None of the values below was calculated or measured; each is a machine-learned estimate of what the named method would yield. Some random noise has been added.

If ML-HSE is used for Sr on Si's site next to interstitial Pt in zinc-blende SiGe (F-43m, an ordered alloy), the resulting association energy (neutral defects, energy released on pairing) is about 2.6 eV.
The short answer is that the ML-HSE complex binding energy (isolated defects minus complex) for neutral defects for the W_Si–Cu_i complex in zinc-blende Si0.5Ge0.5 (F-43m, an ordered alloy) is 1.62 eV.
The ML-HSE result for the binding energy (neutral pair from neutral constituents, positive means attraction) of a nitrogen-for-silicon substitution complexed with a vanadium-for-germanium substitution in zinc-blende Si0.5Ge0.5 (alloy with ordered site occupancy) is about 2.65 eV.
Property: incremental binding energy (separate cluster and interstitial minus the combined complex, all neutral); system: the complex formed when Cu at an interstitial site joins a complex of one vacancy and one Te on adjoining lattice sites in diamond cubic Si; ML-HSE value: 3.71 eV.
What does ML-HSE give for the neutral-interstitial binding energy of the defect in diamond cubic Si (Fd-3m) made by adding Cr at an interstitial site to a vacancy with one Ge on neighbouring lattice sites? about 3.25 eV.
Here the neutral-interstitial binding energy for the complex formed when Hf at an interstitial site joins a single Bi2V defect in diamond-cubic Ge (Fd3̄m) is given by ML-HSE as about 1.9 eV.
Method: ML-HSE; property: complex binding energy (positive if bound) for neutral defects; structure: a complex of an Al-for-Si substitution and a Sr-for-Ge substitution (AlSi–SrGe) in zinc-blende Si₀.₅Ge₀.₅ (F4̄3m, ordered alloy phase); value: about 1.2 eV.
With ML-HSE, the total binding energy for the vacancy-dopant cluster Be3AsV in diamond cubic elemental silicon (remark: all defects neutral) is 6.73 eV.
The ML-HSE value of the binding energy (positive if they attract) (between neutral defects) for Cu on Ge's site next to interstitial F in diamond-cubic Ge (Fd-3m) is 1.1 eV.
